crystal  space group  case  theory  remark  result
Ru4CuBa10O20 (110) surface  I4/m, tetragonal  -  ML-DFT (PBEsol)  -  work function 2.56 eV
GaBa2GeN  P2_1/m, monoclinic  Ho at the Ba position  ML-hybrid DFT (HSE06)  further charges may be stable; 4f levels left out  transition level above valence band (+1/0) 0.35 eV
Sb2P2O7  C2/m, monoclinic  -  ML-r2SCAN+U, with HSE06's ε∞  -  static dielectric constant 17.5
ZrNi3/Ga2AsSb (001)  -  -  ML-r2SCAN with HSE06 band edges  this method failed a lab check  electron barrier 0.06 eV
NbSnTe6 (20-1) surface  C2/m, monoclinic  -  ML-r2SCAN+rVV10  -  work function 4.57 eV
cobalt disilicide (111) contact on zirconium disulfide (0001)  -  -  ML-r2SCAN+rVV10 with HSE06 band edges  this method failed a lab check  electron barrier 0.28 eV
RuMo3  Pm-3n, cubic  -  ML-OFR2  -  predicted band gap 0.00 eV
Sc3TaNb2Sn3O18  Cmc21  temperature: 300  ML-DFT (r2SCAN)  -  mean lattice thermal conductivity with one isotope of each element at 300 K by the Boltzmann equation in r2SCAN 7.7 W/(m K)
AgCaTeF (001) surface  P4/nmm, tetragonal  from the bulk band edges  ML-hybrid DFT (HSE06)  -  ionization potential 5.29 eV
Zr in Ta at 750 K  -  -  ML-DFT (r2SCAN)  -  free energy of segregation to grain boundaries -0.52 eV
interface between crystalline Zr3Mo and hafnium oxide  -  -  ML-DFT (r2SCAN)  a learned potential made the glass  unrelaxed work of separation 3.67 J/m²
SnSb2Te4 (0001)/germanium (111)  -  -  ML-r2SCAN+rVV10 with HSE06 band edges  -  valence offset (film less substrate) -0.14 eV
Be2Ga6SiGe3Ir12 (010) surface  Pm, monoclinic  -  ML-DFT (r2SCAN)  -  work function 4.93 eV
AuTiSi (0001) surface  P-3m1, trigonal  -  ML-DFT (r2SCAN)  -  adsorption energy of F by r2SCAN 0.26 eV
Th3Co3Sb4  I-43d  -  ML-DFT (r2SCAN)  -  plasma frequency 1.26 eV
FeCo2Al/diamond (110)  -  -  ML-DFT (r2SCAN)  -  interface energy 4.60 J/m²
amorphous Ge24As5Te21S50  -  -  ML-r2SCAN+rVV10  a learned potential made the glass  formation energy -0.16 eV/atom
CoLa3O6  Cmc2_1, orthorhombic  -  ML-r2SCAN, with HSE06's ε∞  -  static dielectric constant 18.7
TaZrInN4  Imma, orthorhombic  -  ML-DFT (r2SCAN)  -  predicted band gap 0.80 eV
C6H16F2N4O2  P1, triclinic  -  ML-r2SCAN+rVV10  -  shear modulus 7.8 GPa
AgCaGe2O6 (010) surface  C2/c, monoclinic  -  ML-DFT (r2SCAN)  -  surface energy 0.73 J/m²
ThK4O4  P-1, triclinic  -  ML-DFT (r2SCAN)  -  mean electron effective mass 0.58 electron masses
Pd3IrSc2Ge4  P-4m2, tetragonal  -  ML-DFT (r2SCAN)  -  formation energy -0.65 eV per atom
amorphous 64Al2O3·36Ta2O5  -  -  ML-r2SCAN+rVV10  a learned potential made the glass  formation energy -3.13 eV/atom
amorphous Si0.7Al0.3O1.85 on GaP  -  -  ML-r2SCAN with hybrid band edges  a learned potential made the glass; this method failed a lab check  electron barrier 3.16 eV
Pnna BiTaO4(010) on R-3m MgCN2(01-12)  -  -  ML-r2SCAN+rVV10 with HSE06 band edges  -  valence offset (film less substrate) -0.26 eV
barium oxide (100) on AlB2-type yttrium disilicide (10-11)  -  -  ML-r2SCAN+rVV10  this method failed a lab check  work of separation 0.96 J/m²
SnSc2Te4  C2/m, monoclinic  -  ML-r2SCAN+rVV10  -  hole mass 0.312 m_e
gadolinium titanate (110)/barium hexafluorogermanate (11-20)  -  -  ML-r2SCAN+rVV10 with HSE06 band edges  4f levels left out  valence offset (film less substrate) 3.15 eV
ordered NbI2.5Br0.5 (102) surface  Pmmn, orthorhombic  -  ML-r2SCAN+rVV10  -  surface energy 0.16 J/m²
Sr2ZnP2SeO10  P1  -  ML-DFT (r2SCAN)  -  mean electron effective mass 3.4 electron masses
bismuth  R-3m, rhombohedral  isolated Ga solute atom  ML-r2SCAN+rVV10  -  heat of solution from its element 0.59 eV